Estimated by a model fitted to DFT

Pt (111) in contact with rutile-structured GeO2 (100) was studied in ML-estimated r²SCAN+rVV10 (remark: this method failed a lab check: a work of adhesion's change between two substrates), where its interfacial work of separation equals 0.51 J m-2.
a film of Pm-3m ErMg (111) on P4/mbm Nb3Si2 (100) was studied in ML-estimated r²SCAN+rVV10, where its interfacial work of separation equals 3.12 J m-2.
a film of P-3m1 SiTe2 (10-10) on P-3m1 MgI2 (01-11) was studied in ML-estimated r²SCAN+rVV10 (remark: this method failed a lab check: work of separation), where its interfacial work of separation equals 0.16 J m-2.
a film of Pm-3m Ba3SnO (100) on Cmcm ScGe2 (010) was studied in ML-estimated r²SCAN+rVV10, where its interfacial work of separation equals 1.86 J m-2.
Within ML-estimated r²SCAN+rVV10, P21/m ZrS3(001) on R-3m NaTmS2(10-14) is found to have an interfacial work of separation of 0.34 J m-2.
a film of Pm-3m PdCu3 (100) on Im-3m Fe (100) was studied in ML-estimated r²SCAN+rVV10, where its interfacial work of separation equals 3.05 J m-2.
Within ML-estimated r²SCAN+rVV10, a film of Fm-3m Co (100) on P4_132 Mo3Al2C (100) is found to have an interfacial work of separation of 4.52 J m-2.
Within ML-estimated r²SCAN+rVV10, a film of Fm-3m Cs2SnCl6 (111) on I4/mmm KrF2 (101) is found to have an interfacial work of separation of 0.15 J m-2.
Within ML-estimated r²SCAN+rVV10, a film of P4/mbm RbAlF4 (111) on R-3m BaGeF6 (10-10) is found to have an interfacial work of separation of 0.42 J m-2.
Within ML-estimated r²SCAN+rVV10, a film of I4_1/amd TbPO4 (100) on R-3m RbSmO2 (0001) is found to have an interfacial work of separation of 0.53 J m-2.
Within ML-estimated r²SCAN+rVV10, CuAu (101) in contact with β-gallia-structured Ga2O3 (100) (remark: this method failed a lab check: a work of adhesion's change between two substrates) is found to have an interfacial work of separation of 0.81 J m-2.
a film of P4/mmm CoPt (001) on Pnnm CrB4 (001) was studied in ML-estimated r²SCAN+rVV10, where its interfacial work of separation equals 4.64 J m-2.
Pbam Ca2SnO4(010) on P4mm BaTiO3(110) was studied in ML-estimated r²SCAN+rVV10, where its interfacial work of separation equals 1.86 J m-2.
a film of P6_222 NbGe2 (0001) on P-3m1 SiTe2 (10-10) was studied in ML-estimated r²SCAN+rVV10, where its interfacial work of separation equals 1.45 J m-2.
Within ML-estimated r²SCAN+rVV10, a film of Fm-3m NiSi2 (111) on R-3m Th3N4 (0001) (remark: this method failed a lab check: work of separation) is found to have an interfacial work of separation of 2.63 J m-2.
a film of Fm-3m Pd (111) on P6/mmm HfB2 (11-20) was studied in ML-estimated r²SCAN+rVV10, where its interfacial work of separation equals 4.82 J m-2.
a film of Ccce AuSn4 (010) on Cmce P (010) was studied in ML-estimated r²SCAN+rVV10 (remark: this method failed a lab check: work of separation), where its interfacial work of separation equals 0.41 J m-2.
Within ML-estimated r²SCAN+rVV10, a film of Pm-3m TmMg (100) on Fm-3m Co2FeAl (100) is found to have an interfacial work of separation of 3.64 J m-2.
Pnnm FeP2(101) on Pnma Na2S5(110) was studied in ML-estimated r²SCAN+rVV10, where its interfacial work of separation equals 0.67 J m-2.
Within ML-estimated r²SCAN+rVV10, a film of Pm-3m ScF3 (110) on P4mm BaTiO3 (110) is found to have an interfacial work of separation of 2.33 J m-2.
P-6m2 MoC(10-10) on Pnma Ru2Si(010) was studied in ML-estimated r²SCAN+rVV10, where its interfacial work of separation equals 4.81 J m-2.
P6/mmm YCo5(10-10) on Cmcm BaZnOS(011) was studied in ML-estimated r²SCAN+rVV10 (remark: this method failed a lab check: work of separation), where its interfacial work of separation equals 1.62 J m-2.
a film of P-3m1 Ge2Sb2Te5 (0001) on P6_3mc CdSe (0001)B was studied in ML-estimated r²SCAN+rVV10, where its interfacial work of separation equals 0.4 J m-2.
a film of Pm-3m NbRh3 (110) on P6_3/mmc AuSn (0001) was studied in ML-estimated r²SCAN+rVV10, where its interfacial work of separation equals 3.39 J m-2.
a film of P6_222 NbGe2 (10-11) on Pm-3m YbPd (111) was studied in ML-estimated r²SCAN+rVV10, where its interfacial work of separation equals 2.82 J m-2.
Within ML-estimated r²SCAN+rVV10, a film of Fm-3m Co2MnSi (111) on Fm-3m Pt (100) is found to have an interfacial work of separation of 4.99 J m-2.
Within ML-estimated r²SCAN+rVV10, a film of Fm-3m YSe (100) on I4/mcm Ta2Si (101) is found to have an interfacial work of separation of 2.04 J m-2.
Within ML-estimated r²SCAN+rVV10, a film of I4/mcm W2B (101) on Fm-3m ZrN (100) is found to have an interfacial work of separation of 3.33 J m-2.
a film of Pmn2_1 Ag3PS4 (010) on C2/c NdNbO4 (22-1) was studied in ML-estimated r²SCAN+rVV10, where its interfacial work of separation equals 0.77 J m-2.
a film of Immm Nb3B4 (001) on Fm-3m Mg2Si (111) was studied in ML-estimated r²SCAN+rVV10 (remark: this method failed a lab check: work of separation), where its interfacial work of separation equals 2.37 J m-2.
Within ML-estimated r²SCAN+rVV10, a film of I4/mmm WSi2 (001) on Cmcm CrB (111) is found to have an interfacial work of separation of 3.64 J m-2.
a film of Fm-3m NiSi2 (110) on Pm-3n Nb3Au (110) was studied in ML-estimated r²SCAN+rVV10, where its interfacial work of separation equals 4.47 J m-2.